# Output of a DFT surrogate (not simulated directly)

With ML-r2SCAN, we obtain for WZr7P16 (No. 166) a net spin moment of 0.000 Bohr magnetons per atom.
Calculations on ZrCoLi4O6 (No. 6) with ML-r²SCAN+U yield a net spin moment of 0.000 Bohr magnetons per atom.
Calculations on CuTiBr3Cl3 (No. 2) with ML-r²SCAN+rVV10 yield a net spin moment of 0.001 Bohr magnetons per atom.
Calculations on LiVO4H2 (No. 4) with ML-r²SCAN+D4 yield a net spin moment of 0.000 Bohr magnetons per atom.